Machine-learning estimates, not calculations

ML-estimated r2SCAN+rVV10 run on hexagonal Y₅Ge₃(0001)/orthorhombic Co₂Si(101) interface finished: interface separation energy = 3.27 J/m^2
ML-estimated r2SCAN+rVV10 run on cubic Mo(110)/cubic ZnTe(100) interface (remark: this method failed a lab check: work of separation) finished: interface separation energy = 2.12 J/m^2
ML-estimated r2SCAN+rVV10 run on cubic Cu(100)/hexagonal BN(0001) interface (remark: this method failed a lab check: work of separation) finished: interface separation energy = 0.44 J/m^2
ML-estimated r2SCAN+rVV10 run on cubic Rh(100)/orthorhombic LaInO₃(100) interface (remark: this method failed a lab check: work of separation) finished: interface separation energy = 2.07 J/m^2
ML-estimated r2SCAN+rVV10 run on P-6m2 MoP(10-11) on Cmc21 Mg2PN3(100) (remark: this method failed a lab check: work of separation) finished: interface separation energy = 1.23 J/m^2
ML-estimated r2SCAN+rVV10 run on Pm-3m LaCd(100) on Fm-3m CaS(100) (remark: this method failed a lab check: work of separation) finished: interface separation energy = 1.23 J/m^2
ML-estimated r2SCAN+rVV10 run on P4/mmm CoPt(001) on I4/mmm Ba3In2O6(001) (remark: this method failed a lab check: work of separation) finished: interface separation energy = 0.99 J/m^2
ML-estimated r2SCAN+rVV10 run on Ru(0001) on LiYF4(101) (scheelite structure) (remark: this method failed a lab check: a work of adhesion's change between two substrates) finished: work of interfacial separation per unit area = 0.59 J/m^2
ML-estimated r2SCAN+rVV10 run on Fd-3m LaMg2(111) on R-3c PrAlO3(0001) (remark: this method failed a lab check: work of separation) finished: interface separation energy = 1.41 J/m^2
ML-estimated r2SCAN+rVV10 run on tetragonal Hf₅Te₄(110)/cubic SnTe(110) interface (remark: this method failed a lab check: work of separation) finished: interface separation energy = 0.66 J/m^2
ML-estimated r2SCAN+rVV10 run on tetragonal MoO₂(100)/cubic AuZn(100) interface finished: interface separation energy = 1.46 J/m^2
ML-estimated r2SCAN+rVV10 run on cubic ZrB₁₂(111)/tetragonal TiAl₃(001) interface finished: interface separation energy = 5.31 J/m^2
ML-estimated r2SCAN+rVV10 run on P213 ZrOS(110) on Pnma SrZrO3(001) finished: interface separation energy = 1.89 J/m^2
ML-estimated r2SCAN+rVV10 run on P63/mmc ZrNi3(0001) on P63/mmc Ta4AlC3(0001) finished: interface separation energy = 4.68 J/m^2
ML-estimated r2SCAN+rVV10 run on cubic NdCd(111)/orthorhombic Mo₂C(010) interface finished: interface separation energy = 3.49 J/m^2
ML-estimated r2SCAN+rVV10 run on Pm-3m YPt3(110) on Amm2 BaTiO3(100) (remark: this method failed a lab check: work of separation) finished: interface separation energy = 1.96 J/m^2
ML-estimated r2SCAN+rVV10 run on Pm-3m TmIn3(100) on Fm-3m CaF2(111) (remark: this method failed a lab check: work of separation) finished: interface separation energy = 0.66 J/m^2
ML-estimated r2SCAN+rVV10 run on hexagonal NbN(10-10)/cubic AlSb(110) interface (remark: this method failed a lab check: work of separation) finished: interface separation energy = 1.35 J/m^2
ML-estimated r2SCAN+rVV10 run on cubic Ag₂O(100)/cubic Si(111) interface finished: interface separation energy = 3.72 J/m^2
ML-estimated r2SCAN+rVV10 run on cubic Fe₃O₄(100)/cubic PdAs₂(100) interface finished: interface separation energy = 1.78 J/m^2
ML-estimated r2SCAN+rVV10 run on cubic Au(110)/cubic KCl(100) interface (remark: this method failed a lab check: work of separation) finished: interface separation energy = 0.42 J/m^2
ML-estimated r2SCAN+rVV10 run on orthorhombic V₂MoO₈(010)/tetragonal Rb₂CaH₄(001) interface finished: interface separation energy = 0.48 J/m^2
ML-estimated r2SCAN+rVV10 run on cubic Na(100)/cubic SrPd₂(100) interface finished: interface separation energy = 1.19 J/m^2
ML-estimated r2SCAN+rVV10 run on hexagonal NbSi₂(0001)/trigonal SrMg₂N₂(0001) interface (remark: this method failed a lab check: work of separation) finished: interface separation energy = 1.59 J/m^2
ML-estimated r2SCAN+rVV10 run on Fm-3m LiI(110) on P4/nmm LiOH(001) finished: interface separation energy = 0.27 J/m^2
ML-estimated r2SCAN+rVV10 run on orthorhombic PtSi(101)/tetragonal La₂BiO₂(103) interface finished: interface separation energy = 1.59 J/m^2
ML-estimated r2SCAN+rVV10 run on P4/mmm BaNb4O6(001) on I4/mmm In(101) finished: interface separation energy = 0.84 J/m^2
ML-estimated r2SCAN+rVV10 run on hexagonal ZrB₂(0001)/hexagonal TaGe₂(0001) interface finished: interface separation energy = 4.35 J/m^2
ML-estimated r2SCAN+rVV10 run on cubic HoTe(100)/tetragonal Y₂BiO₂(001) interface finished: interface separation energy = 1.41 J/m^2
ML-estimated r2SCAN+rVV10 run on tetragonal Co₂B(211)/cubic Li(100) interface finished: interface separation energy = 2.57 J/m^2
ML-estimated r2SCAN+rVV10 run on film of Sn(100) on Al-terminated aluminium diboride-structured AlB₂(0001) (remark: this method has passed no lab check, and failed one on pairs that react) finished: work of interfacial separation per unit area = 1.23 J/m^2
ML-estimated r2SCAN+rVV10 run on rhombohedral BiI₃(0001)/orthorhombic BaCu₄S₃(010) interface finished: interface separation energy = 0.33 J/m^2